formula & space group & system & functional & remark & result \\
\hline
Nb2RhPt & Cmcm & - & ML-r²SCAN & - & formation energy from the elements -0.59 eV/atom \\
GaSeCl & No. 160 & - & ML-r²SCAN+rVV10 & - & estimated VBM–CBM gap 2.63 eV \\
ZnTe(001)–ErH2 interface & - & - & ML-r²SCAN & - & γ_int -0.15 J/m2 \\
Ag3Hf & No. 129 & - & ML-PBEsol & - & shear modulus 37.7 GPa \\
SnCa3O & No. 221 & point defect La_Ca, in the growth that favours it most & ML-r²SCAN with HSE06 band edges & further charges may be stable & E_form (EF at midgap) 0.19 eV \\
CrV2NbHfO11 & No. 102 & - & ML-r²SCAN+U, with HSE06's ε∞ & - & εs 72 \\
P-6m2 NbN(10-10) on P21/c Ag2SiS3(10-1) & - & - & ML-r²SCAN+rVV10 with HSE06 band edges & this method failed a lab check & Schottky barrier to the conduction band 1.85 eV \\
C3H3MnNaO6 & P213 & - & ML-HSE06 & - & estimated VBM–CBM gap 5.26 eV \\
ordered Sn0.5Si0.5AsO4 & No. 12 & - & ML-HSE06 & - & electronic dielectric constant 3.48 \\
ThAgZnGe2 & I-4m2 & - & ML-r²SCAN & - & bulk modulus B0 97 GPa \\
a-Hf0.6Y0.4O1.8 deposited on 4H-SiC & - & - & ML-r²SCAN with hybrid band edges & a learned potential made the glass; this method failed a lab check & band offset CBM(Hf0.6Y0.4O1.8) − CBM(4H-SiC) 0.59 eV \\
Ca(001) on SiO2(110) (rutile structure) & - & - & ML-r²SCAN+rVV10 & this method failed a lab check & ideal work of separation 1.91 J/m2 \\
Hf4B3C2 & No. 63 & - & ML-r²SCAN+rVV10 & - & bulk modulus B0 243 GPa \\
PF2Rh & P-3m1 & - & ML-r²SCAN & - & estimated VBM–CBM gap 0.00 eV \\
cubic SiC2N4(110) on cubic CdTe(110) & - & - & ML-r²SCAN+rVV10 with HSE06 band edges & - & band offset VBM(SiC2N4) − VBM(CdTe) -1.79 eV \\
SrCs2Ge2Se6 & No. 1 & - & ML-r²SCAN+rVV10 & - & valence-band hole effective mass 2.20 m0 \\